Machine-learning estimates, not calculations

According to ML-estimated r²SCAN, vanadium hopping between interstitial positions in hexagonal MoS2 in P63/mmc, no. 194 (bulk 2H, charge state 0) has a migration barrier of 1.31 eV.

At the surrogate r²SCAN level, B hopping between interstitial positions in monoclinic ZrO2 in P21/c, no. 14 (monoclinic, charge state -1) shows a migration barrier of 1.67 eV.

At the surrogate r²SCAN level, P hopping between interstitial positions in cubic CdTe in F-43m, no. 216 (zinc-blende, charge state 0) shows a migration barrier of 0.57 eV.

At the surrogate r²SCAN level, N hopping between interstitial positions in rhombohedral LaAlO3 in R-3c, no. 167 (rhombohedral, charge state +1) shows a migration barrier of 1.79 eV.

At the ML-estimated HSE06 level, Ge-vacancy-assisted migration of Ge-site Sb in cubic Ge in Fd-3m, no. 227 (diamond-cubic, charge state -2) shows a migration barrier of 0.92 eV.

At the ML-estimated HSE06 level, In-vacancy-assisted migration of In-site Al in cubic InP in F-43m, no. 216 (zinc-blende, charge state -3) shows a migration barrier of 2.37 eV.

According to ML-predicted r²SCAN, Ti hopping between interstitial positions in hexagonal BeO in P63mc, no. 186 (wurtzite, charge state +1) has a migration barrier of 1.54 eV.

At the ML-predicted HSE06 level, Ag hopping between interstitial positions in trigonal GeO2 in P3121, no. 152 (α-quartz, charge state +2) shows a migration barrier of 0.22 eV.